trigonal LiYMgN2 (P3m1), 300 K by ML-r2SCAN → isotopically pure κph 10 W m-1 K-1
rhombohedral MnPt2Zn2Cu2 (R-3m) by ML-HSE06 → estimated bandgap 0.0 eV
a-Y0.58Si0.28Al0.14O0.854N0.524 by ML-r2SCAN+rVV10 (remark: a learned potential made the glass) → Young's modulus 121 GPa
amorphous Al62Bi34B4 oxide by ML-r2SCAN+rVV10 (remark: a learned potential made the glass) → E_form -2.5 eV atom⁻¹
orthorhombic Sr3CaO4 (Cmmm) by ML-HSE06 → high-frequency relative permittivity 3.4
monoclinic Ca10Mg9V6Zn10 (P2/m), (001) slab by ML-r2SCAN → specific surface energy 0.7 J m⁻²
tetragonal YPO4 (I41/amd), substitutional Ni on the Y site by ML-HSE06 (remark: further charges may be stable) → charge-state transition level (+1/0) referenced to the VBM 0.0 eV
molybdenum phosphide/AlGaN2 (10-10) by ML-r2SCAN → specific interfacial energy 2.0 J m⁻²
orthorhombic BaSrAgIn (Amm2) by ML-r2SCAN → estimated bandgap 0.0 eV
tin selenide monolayer/magnesium (10-10) by ML-r2SCAN+rVV10 → work of separation without relaxation 0.8 J m⁻²
monoclinic BiCdI (P21/m) by ML-r2SCAN+rVV10 → hole effective mass 0.5 m_e
orthorhombic Nb7V10FeP4O44 (Pnma) by ML-r2SCAN+U → hole effective mass 18 m_e
monoclinic Li2Si3O7 (P21/m), (001) slab by an ML model of the study of adsorption in HSE06 (starting from r2SCAN's structures) → OH adsorption energy (HSE06) 2.5 eV
tetragonal VMoN (P4/nmm), (001) slab by ML-r2SCAN → specific surface energy 1.4 J m⁻²
monoclinic Hf4CuAuC10 (P2/c), (010) slab by an ML model of the study of adsorption in HSE06 (starting from r2SCAN's structures) → HSE06-calculated nitrogen adsorption energy ΔE_N 0.8 eV
cubic PdCuP2 (Fm-3m) by ML-r2SCAN → plasma energy ħω_p 6.8 eV
orthorhombic Sc2GeO5 (Pnma) by ML-HSE06 → high-frequency relative permittivity 4.0
tetragonal copper dialuminide (110) on cubic calcium sulfide (100), lattice match 2 by ML-r2SCAN+rVV10 (remark: this method failed a lab check) → work of interfacial separation 0.7 J m⁻²
Ti4AlC3 (P63/mmc) by ML-r2SCAN, quasi-harmonic to first order → r²SCAN orientation-averaged coefficient of linear thermal expansion at room temperature 6 ppm/K
orthorhombic K2PtS2 (001) on delafossite PtCoO2 (01-12) by ML-r2SCAN+rVV10 (remark: this method failed a lab check) → work of interfacial separation 0.6 J m⁻²
tetragonal Ru5Al2P (I4/mcm) by ML-r2SCAN → plasma energy ħω_p 3.4 eV
orthorhombic Na2SnSeS2 (Cmc21), (130) slab by ML-r2SCAN → valence band maximum below the vacuum level 5.4 eV
cubic Zr9Sc4Ta3BiC14 (Pm-3m), (100) slab by an ML model of the study of adsorption in HSE06 (starting from r2SCAN's structures) → HSE06-calculated nitrogen adsorption energy ΔE_N -2.4 eV
D019 trititanium aluminide (10-10) on monoclinic lead sesquioxide (10-2) by ML-r2SCAN+rVV10 (remark: this method failed a lab check) → work of interfacial separation 5.2 J m⁻²